crystal, space group, case, functional, remark, result
"Si0.551C0.449:H glass (11 at.% H, density 2.377 g/cm³)", -, -, ML-r2SCAN, a learned potential made the glass, static dielectric constant 11.2
Na2SiO3, P212121, "Na migration by the vacancy mechanism, charge: 1, path: the easiest", ML-r2SCAN on a learned potential's paths, -, migration energy ΔEm 0.38 eV
NaSr6Hf3AsS12(112) surface, "P21/c, no. 14", -, ML-r2SCAN, -, E_surf 0.59 J/m2
CaIn2P2(0001) deposited on Hf2N2S(01-11), -, -, ML-r2SCAN+rVV10, this method failed a lab check, work of separation 1.18 J/m2
ordered Ba0.5Sr0.5YCuSi3, "Fmmm, no. 69", -, ML-r2SCAN, -, plasma frequency 2.63 eV
ordered Cs3AlTe3.25Se1.25S1.5, "Pnma, no. 62", -, "ML-r2SCAN+rVV10, without spin-orbit coupling, over all directions", -, average electron effective mass 2.9 m_e
"LiC(101)/BaSnO3(110), fit 2", -, -, ML-r2SCAN+rVV10 with HSE06 band edges, -, valence band offset ΔEv (positive if lower in the substrate) 0.25 eV
HfZrZn2Ga, Amm2, -, ML-r2SCAN, -, plasma frequency 3.52 eV
ordered BaRh2Sn1.5Ge0.5, "P-4m2, no. 115", -, ML-HSE06, -, predicted bandgap energy 0.00 eV
SiS2(100) surface, "Ibam, no. 72", from the bulk band edges, ML-HSE06, -, E_vac − E_VBM 6.87 eV
GeTi2O6, "P-1, no. 2", -, ML-r2SCAN+U and HSE06, -, static k value 16.0
a-SiO2/a-HfO2 interface with Ac–Ge oxide interlayer (cation ratio 50:50), -, -, ML-r2SCAN, a learned potential made the glass; this method failed a lab check; the HfO2 is largely crystalline, Vt shift -0.412 V